ML estimates for known or invented materials:

Crystal & Symmetry & Case & Functional & Remark & Result \\
\hline
Tc (10-10) on an In2Ge2O7 (110) substrate & - & - & ML-r2SCAN+rVV10 & this method failed a lab check & ideal work of separation 2.22 J m-2 \\
Tl3LiO2 (thallium lithium oxide) & P21/c, no. 14 & (110) face & ML-r2SCAN+rVV10 & - & surface energy 0.33 J m-2 \\
PbCo6F14 & R-3 & - & ML-r2SCAN+U & - & estimated band-gap energy 3.61 eV \\
MnCo6Ge6 & P6/mmm & (10-10) surface & ML-r2SCAN & - & work function φ 4.54 eV \\
Mg2 P4 Si1 Sn1 & P1, no. 1 & - & ML-r2SCAN+rVV10 & - & modulus of elasticity in shear 32.5 GPa \\
scandium antimonide (ScSb) & P63mc, no. 186 & Sb/Sc site exchange, charge: 0 & ML-r2SCAN+rVV10 & - & E_f (close antisite pair) 4.94 eV \\
K1 N2 O2 Zr3 & P63mc, no. 186 & neutral O-site vacancy, under oxygen-rich conditions & ML-r2SCAN & - & E_form 6.03 eV \\
CuAl2 (110) on top of SrNiF6 (11-20) & - & - & ML-r2SCAN+rVV10 with HSE06 band edges & this method failed a lab check & electron injection barrier 0.46 eV \\